Estimated by a model fitted to DFT

Q: What does ML-DFT-HSE06 give for N on C's site next to Sn on Si's site in 4H-SiC (P63mc) (remark: shallow levels aren't counted)?
A: The (+/−) charge transition level below the CBM is 0.19 eV.

Task: estimate the ML-estimated DFT-r2SCAN result for interstitial chromium diffusion in zinc blende ZnTe (F4̄3m, No. 216) (q=0).
Answer: migration barrier 0.72 eV

Q: What does ML-predicted DFT-HSE06 give for interstitial palladium diffusion in bixbyite scandium oxide (Ia3̄, No. 206) (q=+4)?
A: The migration barrier is 2.35 eV.

Task: estimate the estimated DFT-HSE06 result for a pair made of substitutional tellurium on the oxygen site and interstitial beryllium in ferroelectric orthorhombic hafnium oxide.
Answer: E_bind (Te_O× + Beᵢ× → (Te_O-Beᵢ)×, positive if bound) 0.63 eV

Task: estimate the surrogate DFT-HSE06 result for a pair made of substitutional fluorine on the oxygen site and interstitial nitrogen in alpha-quartz silica (P3₂21, No. 154).
Answer: E_bind (F_O• + Nᵢ′ → (F_O-Nᵢ)×, positive if bound) 3.73 eV

Q: What does ML-DFT-HSE06 give for a pair made of substitutional platinum on the germanium site and interstitial hydrogen in zinc blende Si₀.₅Ge₀.₅ (alloy in an ordered configuration)?
A: The E_bind (Pt_Ge′ + Hᵢ• → (Pt_Ge-Hᵢ)×, positive if bound) is 1.15 eV.

Q: What does surrogate DFT-HSE06 give for a pair made of substitutional antimony on the boron site and substitutional tungsten on the boron site in c-boron nitride?
A: The E_bind (Sb_B•• + W_B•• → (Sb_B-W_B)••••, positive if bound) is -2.17 eV.

Task: estimate the ML-predicted DFT-HSE06 result for a pair made of palladium at a substitutional site and interstitial nickel in c-silicon.
Answer: E_bind (neutral pair from neutral constituents, positive if bound) 0.5 eV